| Crystal | Space group | System | Method | Remark | Result |
|---|---|---|---|---|---|
| orthorhombic ordered CuTe₀.₇₅Se₀.₂₅ | Pmm2 | - | ML-HSE | - | estimated Eg 0.0 eV |
| Hf | P6/mmm | dilute Cu solute | ML-r²SCAN | - | ΔH_sol (elemental solute reference) 0.7 eV |
| monoclinic Cu₂HfRuS₅ | C2 | - | ML-HSE | - | estimated Eg 0.6 eV |
| cubic K₄Np₃O₁₂Sr | Im-3m | - | ML-r²SCAN | - | estimated Eg 1.6 eV |
| body-centered cubic aluminium | - | single barium impurity atom | ML-r²SCAN | - | ΔH_sol (elemental solute reference) 3.1 eV |
| zirconium titanium hafnium oxide glass (Ti/(Zr+Ti+Hf) = 0.26, Hf/(Zr+Ti+Hf) = 0.08) | - | - | ML-r2SCAN+rVV10 | a learned potential made the glass | density ρ 5.5 g/cm3 |
| TiN(001)/Y₂Si₂O₇(110) interface | - | - | ML-r2SCAN+rVV10 | this method failed a lab check | interfacial work of separation 1.1 J/m2 |
| rhombohedral ordered Sn₂Ge₃Te₂.₅S₈.₅ | R-3m | - | ML-r2SCAN and r2SCAN+rVV10 | - | ε∞ 8 |
| monoclinic B₂NbRbS₆ | Cc | - | ML-r²SCAN | without LO-TO splitting | top zone-centre optical mode 913 cm⁻¹ |
| Ru in Co at 750 K | - | - | ML-r²SCAN | - | segregation free energy at grain boundaries (ΔF_seg) -0.2 eV |
| La-Hf-O-N glass (cation ratio La:Hf = 95:5, N/(N+O) = 0.63) | - | - | ML-r2SCAN with HSE06's shift | a learned potential made the glass; this method failed a lab check | estimated optical gap E_opt from Tauc extrapolation 2.5 eV |
| monoclinic Na₇O₆P | Cm | - | ML-HSEsol | - | estimated Eg 3.6 eV |
| cubic AlMoTc₂ | Fm-3m | - | ML-PBEsol + SOC | - | ρ(300 K) 21 μΩ cm |
| tellurium zirconium oxide glass (Zr/(Te+Zr) = 0.33) | - | - | ML-r²SCAN | a learned potential made the glass | ΔE_form -2.0 eV per atom |
| hexagonal DyIr₄Ta | P6/mmm | - | ML-r²SCAN | - | r2SCAN plasma frequency 3.7 eV |
| Ti4Rh3 | Cm | - | ML-r²SCAN | - | estimated Eg 0.0 eV |
| TiAlSiOx glass (Ti:Al:Si = 45:39:16) | - | - | an ML model of a learned potential | - | density ρ 3.4 g/cm3 |
| tetragonal ordered SbTe₀.₅S₂.₅As | I4mm | - | ML-r2SCAN and r2SCAN+rVV10 | - | ε∞ 18 |
| Rb2Mn2O5 | Pbam | - | ML-r²SCAN | - | bulk modulus B0 70 GPa |
| orthorhombic NRu₂V₄ | Pbam | - | ML-r²SCAN | without LO-TO splitting | top zone-centre optical mode 600 cm⁻¹ |
| a-La₂O₃ deposited on 3C-SiC | - | - | ML-r2SCAN with hybrid band edges | a learned potential made the glass; this method failed a lab check | electron barrier height 2.8 eV |
| LaAlHfOx glass (La:Al:Hf = 72:17:11) | - | - | ML-r2SCAN with HSE06's shift | a learned potential made the glass; this method failed a lab check | estimated optical gap E_opt from Tauc extrapolation 5.2 eV |
| amorphous Zr45C31Si24 oxynitride with 13% N | - | - | ML-r2SCAN+rVV10 | a learned potential made the glass | tensile modulus 94 GPa |
| HgMg3O4 | Pmn21 | - | ML-r²SCAN | - | ε∞ 3.8 |
| hexagonal Br₃KMg | P6₃cm | - | ML-r2SCAN+U+rVV10 | - | me* 0.3 m₀ |
| Ca2La4CeTi2Pt3 | Pmc21 | - | ML-r²SCAN | - | ΔHf -0.6 eV per atom |
| monoclinic BiF₇Si | P2₁ | T = 300 K | ML-r2SCAN+U | - | lattice thermal conductivity κ_pure of isotopically pure material 1.3 W/m·K |
| CuPd(110)/K-terminated KMgF₃(001) interface | - | - | ML-r2SCAN+rVV10 | this method failed a lab check | interfacial work of separation 0.4 J/m2 |
| monoclinic AgF₃Li | P2₁/m | - | ML-r²SCAN | - | estimated Eg 0.8 eV |
| triclinic C₁₀H₄Cl₂B₂S | P-1 | - | ML-r2SCAN+rVV10 | - | elastic shear modulus 11 GPa |
| orthorhombic LaRh₂Ta₅Zr₂ | Cmmm | - | ML-r²SCAN | - | elastic shear modulus 50 GPa |
| TaTeOx glass (Ta:Te = 52:48) | - | - | ML-r2SCAN+rVV10 | a learned potential made the glass | per-atom formation energy -2.2 eV per atom |